Machine-learning estimates for materials that may not exist (not simulated directly).

La-Pd-In compound La6Pd13In (I4/mcm) by ML-DFT-r2SCAN => density of states at the Fermi level 0.367 per eV per atom
NbCo7As2 (niobium cobalt arsenide) (P2_13) by ML-DFT-r2SCAN => density of states at the Fermi level 0.632 per eV per atom
Ir-Zn-Sn compound Ir3Zn3Sn2 (Cmcm) by ML-DFT-r2SCAN => density of states at the Fermi level 0.361 per eV per atom
Y6Mg10Al5In12 (P-6m2) by ML-DFT-r2SCAN => density of states at the Fermi level 0.301 per eV per atom